Surrogate-model predictions

[ML-predicted HSE06] 2H-MoS2, Ca substituting for Mo next to O substituting for S: binding energy (positive if they attract) (Ca_Mo(-1) + O_S(0) → Ca_Mo–O_S(-1)) = 0.93 eV
[surrogate r²SCAN] SnO2 in P42/mnm, Ge migration by the interstitial mechanism, rutile, charge +4: migration barrier = 0.54 eV
[ML-predicted HSE06] 4H-SiC, S substituting for C next to Ni in an interstitial position: binding energy (positive if they attract) (S_C(0) + Ni_i(0) → S_C–Ni_i(0)) = 1.01 eV
[surrogate r²SCAN] polar orthorhombic HfO2, migration of the Ru interstitial, 4+ charge state: migration barrier = 3.13 eV